Machine-learning estimates, not calculations

bixbyite In₂O₃ (Ia-3), W_In–Coᵢ center
functional: ML-estimated HSE06
binding energy (positive if they attract) (between neutral defects): -0.43 eV

α-Al2O3 (R-3c), Li on Al's site next to a vacancy of Al
functional: estimated HSE06
binding energy (positive if they attract) (Li_Al(0) + v_Al(0) → Li_Al–v_Al(0)): 1.45 eV

3C-SiC, Au_Si–Cd_Si center
functional: ML-estimated HSE06
binding energy (positive if they attract) (Au_Si(-1) + Cd_Si(-1) → Au_Si–Cd_Si(-2)): 0.1 eV

α-quartz SiO₂, Be_Si–V_O center
functional: estimated HSE06
binding energy (positive if they attract) (Be_Si(-1) + v_O(+2) → Be_Si–v_O(+1)): 4.19 eV

InGaZnO4 (P2/m), F on O's site next to Sc on Ga's site, an ordered alloy
functional: estimated HSE06
binding energy (positive if they attract) (Fermi level at mid-gap): 0.14 eV

hafnon (HfSiO₄), Zn_Hf–Zr_Si center
functional: surrogate HSE06
binding energy (positive if they attract) (Zn_Hf(-1) + Zr_Si(0) → Zn_Hf–Zr_Si(-1)): 0.68 eV

wurtzite AlN (P6₃mc), Mg_Al–Nᵢ center
functional: surrogate HSE06
binding energy (positive if they attract) (Mg_Al(0) + N_i(+2) → Mg_Al–N_i(+2)): 1.78 eV

beta-Ga₂O₃, N_O–Nᵢ center
functional: ML-predicted HSE06
binding energy (positive if they attract) (N_O(-1) + N_i(-1) → N_O–N_i(-2)): -0.17 eV

cubic ZnSe, Mo_Zn–Hᵢ center
functional: surrogate HSE06
binding energy (positive if they attract) (Mo_Zn(+1) + H_i(-1) → Mo_Zn–H_i(0)): 1.12 eV

m-HfO₂, Li_Hf–S_O center
functional: estimated HSE06
binding energy (positive if they attract) (Li_Hf(-1) + S_O(+2) → Li_Hf–S_O(+1)): 4.89 eV

MgO (Fm-3m), Li on Mg's site next to S on O's site
functional: surrogate HSE06
binding energy (positive if they attract) (Fermi level at the valence band's top): 3.19 eV

wurtzite ZnO, Mg_Zn–N_O center
functional: ML-estimated HSE06
binding energy (positive if they attract) (between neutral defects): 0.01 eV

wurtzite GaN (P6₃mc), Y_Ga–Zn_Ga center
functional: ML-HSE06
binding energy (positive if they attract) (Y_Ga(0) + Zn_Ga(-1) → Y_Ga–Zn_Ga(-1)): 0.05 eV

β-Si₃N₄, C_N–Zr_Si center
functional: ML-HSE06
binding energy (positive if they attract) (C_N(-1) + Zr_Si(-1) → C_N–Zr_Si(-2)): -1.01 eV

C (Fd-3m), S_C–Fᵢ center
functional: surrogate HSE06
binding energy (positive if they attract) (S_C(+1) + F_i(-1) → S_C–F_i(0)): 1.83 eV

alpha-CaF₂, Ga_Ca–Fᵢ center
functional: surrogate HSE06
binding energy (positive if they attract) (Ga_Ca(+1) + F_i(-1) → Ga_Ca–F_i(0)): 0.89 eV